Surrogate-model predictions

With estimated HSE06, we obtain for Se replacing O neighboring Ta replacing Hf in ordered Hf₀.₅Zr₀.₅O₂ in #7 (long-range-ordered alloy) (remark: shallow levels aren't counted) a trap level Et − Ev (0/−1) of 4.73 eV.
With ML-HSE06, we obtain for Sr on Mg's site next to a vacancy of O in MgO in Fm-3m an E_bind (neutral defects, positive if bound) of 0.45 eV.
With surrogate r2SCAN, we obtain for O-vacancy-assisted migration of O-site N in SiO₂ in #154 (α-quartz, 3+ charge state) a migration barrier of 3.3 eV.
Calculations on Fe replacing Al neighboring a vacant N site in wurtzite AlN with ML-predicted HSE06 yield an E_bind ((Fe(Al)–Va(N))× from Fe(Al)′ + Va(N)•, positive if bound) of 1.77 eV.
Calculations on Ga replacing Hf neighboring Mg replacing Si in HfSiO₄ in #141 with ML-HSE06 (remark: shallow levels aren't counted) yield a trap level Et − Ev (+1/0) of 0.53 eV.
With ML-r2SCAN, we obtain for Zrᵢ diffusion in Si in #227 (diamond-cubic, neutral charge state) a migration barrier of 2.22 eV.
Calculations on Ag replacing Zn neighboring Mn in an interstitial position in zincite (ZnO) with ML-estimated HSE06 yield an E_bind (neutral defects, positive if bound) of 2.17 eV.
With surrogate HSE06, we obtain for Ga replacing O neighboring Li in an interstitial position in rutile SnO₂ in #136 (remark: shallow levels aren't counted) a trap level Et − Ev (+6/+4) of 0.85 eV.
With ML-r2SCAN, we obtain for Bᵢ diffusion in GaSb in #216 (zinc-blende, 3+ charge state) a migration barrier of 0.68 eV.
With ML-estimated HSE06, we obtain for Li replacing Ti neighboring Co in an interstitial position in rutile TiO₂ in #136 (remark: shallow levels aren't counted) a trap level Et − Ev (−1/−2) of 2.62 eV.
Calculations on Lu on In's site next to Zn on In's site in bixbyite In2O3 in Ia-3 with estimated HSE06 yield an E_bind ((Lu(In)–Zn(In))× from Lu(In)× + Zn(In)×, positive if bound) of 0.15 eV.
Calculations on Ge replacing Zn neighboring interstitial O in InGaZnO₄ in #10 (long-range-ordered alloy) with ML-estimated HSE06 (remark: shallow levels aren't counted) yield a trap level Et − Ev (+2/0) of 1.84 eV.